{"compound": "trigonal ScGeS3", "space_group": "P-31m, No. 162", "method": "ML-HSE06+D3", "estimated bandgap energy [eV]": 2.09}
{"compound": "orthorhombic HgNaBr3", "space_group": "Pnma, No. 62", "method": "ML-HSE06", "estimated bandgap energy [eV]": 3.20}
{"compound": "trigonal C6H15N3OP2", "space_group": "P-3, No. 147", "method": "ML-HSE06", "estimated bandgap energy [eV]": 5.59}
{"compound": "cubic IrCaLiH6", "space_group": "F-43m, No. 216", "method": "ML-GW (G₀W₀@r²SCAN)", "estimated bandgap energy [eV]": 5.65}
{"compound": "orthorhombic TlCsSeO4", "space_group": "Cmcm, No. 63", "method": "ML-HSE06", "estimated bandgap energy [eV]": 4.70}
{"compound": "BiSbClF7", "space_group": "P-1", "method": "ML-HSE06", "estimated bandgap energy [eV]": 5.09}
{"compound": "tetragonal NaAc2AlO2S2", "space_group": "P-4m2, No. 115", "method": "ML-HSE06", "estimated bandgap energy [eV]": 0.79}
{"compound": "NaLiTi2H2F12", "space_group": "C2/c", "method": "ML-HSE06", "estimated bandgap energy [eV]": 6.85}
{"compound": "C12Rb16N2OSe", "space_group": "P-1", "method": "ML-HSE06", "estimated bandgap energy [eV]": 2.12}
{"compound": "monoclinic Nb2Te5", "space_group": "C2/m, No. 12", "method": "ML-HSE06", "estimated bandgap energy [eV]": 0.00}
{"compound": "Ti3Re2AuSe2", "space_group": "I4/mcm", "method": "ML-HSE06", "estimated bandgap energy [eV]": 0.00}
{"compound": "monoclinic Pu4Ti2Te2RuO12", "space_group": "P21/m, No. 11", "method": "ML-HSE06", "estimated bandgap energy [eV]": 0.64}